| Formula | Method | Unrelaxed work of adhesion [J/m²] |
|---|---|---|
| NiSi₂(111)/1L-antimonene junction | ML-r²SCAN+rVV10 | 0.8 |
| Ni(100)/1L-SnS₂ junction | ML-r²SCAN+rVV10 | 5.7 |
| Fe(110)/1L-phosphorene junction | ML-r²SCAN+rVV10 | 3.9 |
| TiTe₂/1L-α-In₂Se₃ (octahedral In down) junction | ML-r²SCAN+rVV10 | 0.3 |
| Cd(0001)/1L-BiOCl junction | ML-r²SCAN+rVV10 | 0.3 |
| Sb(0001)/1L-SnS₂ junction | ML-r²SCAN+rVV10 | 0.3 |
| Ta(110)/1L-GaSe junction | ML-r²SCAN+rVV10 | 4.2 |
| Sn(100)/1L-PdS₂ junction | ML-r²SCAN+rVV10 | 0.4 |
| IrO₂(110)/1L-Sb₂Te₃ junction | ML-r²SCAN+rVV10 | 1.4 |
| Ni(100)/1L-PtSe₂ junction | ML-r²SCAN+rVV10 | 1.8 |
| Mo(111)/1L-α-In₂Se₃ (octahedral In down) junction | ML-r²SCAN+rVV10 | 4.3 |
| Sb(0001)/1L-MoTe₂ junction | ML-r²SCAN+rVV10 | 0.3 |
| ZrC(100)/1L-GeS junction | ML-r²SCAN+rVV10 | 1.0 |
| monolayer h-BN on Bi(01-12) | ML-r²SCAN+rVV10 | 0.3 |
| monolayer HfSe2 on Y(0001) | ML-r²SCAN+rVV10 | 2.1 |
| Zn(0001)/1L-PbI₂ junction | ML-r²SCAN+rVV10 | 0.3 |
| monolayer PtTe2 on Ru(10-10) | ML-r²SCAN+rVV10 | 2.3 |
| Ta(100)/1L-WS₂ junction | ML-r²SCAN+rVV10 | 2.1 |
| Ru(112̄0)/1L-α-In₂Se₃ (tetrahedral In down) junction | ML-r²SCAN+rVV10 | 4.9 |
| Al(100)/1L-MoSSe (S side down) junction | ML-r²SCAN+rVV10 | 0.5 |
| Sb(011̄2)/1L-phosphorene junction | ML-r²SCAN+rVV10 | 0.4 |
| RuAl(110)/1L-MoSe₂ junction | ML-r²SCAN+rVV10 | 1.4 |
| VN(100)/1L-SnSe₂ junction | ML-r²SCAN+rVV10 | 0.9 |
| MoSi₂(110)/1L-Sb₂Te₃ junction | ML-r²SCAN+rVV10 | 1.2 |